Estimates for ideal, clean interfaces

estimated r2SCAN+rVV10 predicts that cubic CoCr2O4 (111) on an orthorhombic CdP2 (110) substrate has a work of separation of 0.99 J m⁻².

estimated r2SCAN+rVV10 predicts that P63/mmc Ta4AlC3(0001) on Fd-3m LaRh2(110) has a work of separation of 4.38 J m⁻².

estimated r2SCAN+rVV10 gives tetragonal TiAl (101) on a hexagonal YCu5 (0001) substrate a work of separation of 3.73 J m⁻².

estimated r2SCAN+rVV10 predicts that cubic ZrO2 (110) on an orthorhombic ZnSiN2 (010) substrate has a work of separation of 1.67 J m⁻².

estimated r2SCAN+rVV10 gives tetragonal Hf3Si2 (100) on a tetragonal HgI2 (001) substrate (remark: this method failed a lab check: work of separation) a work of separation of 2.01 J m⁻².

estimated r2SCAN+rVV10 gives Pnma BaCeO3(010) on Pnnm FeAs2(101) a work of separation of 1.2 J m⁻².

estimated r2SCAN+rVV10 predicts that rhombohedral CsICl2 (01-12) on a tetragonal CuAlSe2 (101) substrate has a work of separation of 0.6 J m⁻².

estimated r2SCAN+rVV10 gives a NiAl (110) coating on LaGaO3 (100) (remark: this method failed a lab check: a work of adhesion's change between two substrates) a work of separation of 1.54 J m⁻².